Surrogate-model predictions for known or invented materials

With ML-r2SCAN+U, we obtain for rhombohedral BaCo(GeO$_{4}$)$_{2}$ (No. 148) an in-plane (ab) electron effective mass of 11 m₀.

Calculations on orthorhombic CeTi$_{5}$In$_{4}$Co$_{2}$ (No. 39) with ML-r2SCAN yield a universal anisotropy index (5G_V/G$_{R}$ + K$_{V}$/K$_{R}$ − 6) of 0.14.

Calculations on orthorhombic SbV$_{10}$O$_{15}$ (No. 64) with ML-r2SCAN+U yield a maximum spin moment within an atomic sphere of 1.9 μ_B.

Calculations on wurtzite-stannite copper zinc silicon sulfide with ML-r2SCAN yield a largest phonon frequency in the Brillouin zone of 537 cm⁻¹.

Calculations on hexagonal Sm$_{3}$NaSiO$_{7}$ (No. 173) with ML-r2SCAN (remark: 4f levels left out) yield a predicted derivative of the smallest direct gap with respect to ln V of -3.0 eV.

Calculations on rhombohedral ScIn$_{6}$W$_{4}$O$_{8}$ (No. 166) with ML-r2SCAN yield a mass density of 9 g/cm^3.

With ML-HSE06, we obtain for triclinic CuTiP$_{2}$O$_{7}$ (No. 1) a refractive index n of 1.8.

Calculations on Pa4FeGa (Amm2) with ML-r2SCAN yield an elastic stiffness constant C$_{33}$ of 167 GPa.

Calculations on orthorhombic Tb$_{2}$Sc$_{2}$Zn$_{2}$CuPt (No. 25) with ML-r2SCAN yield a worst-axis resistivity scaling figure of merit ρ$_{0}$ × λ of 30 ×10⁻¹⁶ Ω m².

Calculations on cubic Ni$_{3}$GdSi (No. 221) with ML-r2SCAN yield an imaginary dielectric function ε$_{2}$ (interband only) at 0.75 eV of 45.

Calculations on tetragonal CsAl$_{3}$As$_{2}$Te$_{2}$ (No. 119) with ML-HSE06 yield a predicted smallest direct gap of 1.8 eV.

With ML-r2SCAN, we obtain for monoclinic Ca$_{2}$Au$_{3}$Mn$_{4}$Sn (No. 6) a L* value of 78.

With ML-r2SCAN, we obtain for orthorhombic Pd$_{5}$FeGa$_{6}$ (No. 65) a total magnetic moment per atom of 0.00 μB/atom.

With ML-r2SCAN+rVV10 shifted to the HSE06 gap, we obtain for tetragonal KGaSe$_{2}$ (No. 140) a n(0) of 2.3.

Calculations on Ba4FeNbO8 (P21/c) with ML-r2SCAN shifted to the HSE06 gap yield a n(0) of 2.0.

Calculations on monoclinic Co$_{4}$CuSi (No. 12) with ML-r2SCAN yield an elastic stiffness constant C$_{33}$ of 332 GPa.